Estimates from a network trained on simulations for materials that may not exist (not first-principles results).

* Nb₄Ca₅O₁₅ in P-3c1: ML-r²SCAN elastic modulus (E) 186 GPa
* Nb₃Ta₃Sb₂₄O₄₇ in Imm2: ML-r2SCAN+U highest polar longitudinal optical phonon frequency 831 cm-1